The numbers that follow are not calculations or measurements: all are machine-learned estimates of what the specified method would give. Some random noise has been added.

We consider B on Ge's site next to Be on Ge's site in zinc-blende SiGe (F-43m, an ordered alloy), for which the ML-predicted HSE06 binding energy (energy released on pairing) for neutral pair from neutral constituents is 0.3 eV.
The value we adopt for the ML-predicted HSE06 binding energy (positive if they attract) (between neutral defects) of Ta replacing Si next to Se replacing Ge in zinc-blende Si₀.₅Ge₀.₅ (an ordered alloy) is 1.9 eV.
Evaluating the binding energy (positive if they attract) (between neutral defects) for a Ni-on-Ge substitution paired with Nb at an interstitial site in zinc blende Si0.5Ge0.5 (ordered alloy) with ML-predicted HSE06 gives about 2.3 eV.
Next is interstitial Mo next to interstitial Zr in diamond cubic Si (Fd-3m), where ML-predicted HSE06 puts the association energy (positive = bound) for neutral defects at 0.81 eV.
ML-predicted HSE06 puts the binding energy of the complex (energy cost of separating the pair) for neutral defects for Y on Si's site next to interstitial W in diamond cubic Si (Fd-3m) at 2.6 eV.
With exchange and correlation described by ML-predicted HSE06, the total binding energy for the Ge2NV complex in diamond cubic Si (Fd-3m) (remark: all defects neutral) is about 3.2 eV.
Estimated E_bind for neutral pair from neutral constituents (positive means attraction) for the Na interstitial next to a substitutional F dopant (Naᵢ–F_Si) in diamond cubic elemental silicon (Fd3̄m, #227) (ML-predicted HSE06): about 2.2 eV.
Density functional theory with ML-predicted HSE06 puts the E_bind (positive if bound) for neutral defects for a B–W defect pair (B_Ge–W_i) in zinc blende Si0.5Ge0.5 (an ordered alloy) at 0.7 eV.
Estimated binding energy (positive if they attract) (between neutral defects) for a F–Hf defect pair (F$_\text{Si}$–Hf$_\text{i}$) in silicon-I (ML-predicted HSE06): 2.87 eV.
System: the W_{i}-Sn_{Ge} associate in zinc-blende Si0.5Ge0.5 (F-43m, no. 216, alloy in an ordered configuration); functional: ML-predicted HSE06; association energy (neutral pair from neutral constituents, positive means attraction): 0.59 eV.
Within ML-predicted HSE06, the interstitial detachment energy (cost of moving the added interstitial far from the cluster, all species neutral) for the iron interstitial attached to a vacant site bordered by two C in substitutional positions in diamond cubic Si (Fd-3m) comes to 3.2 eV.
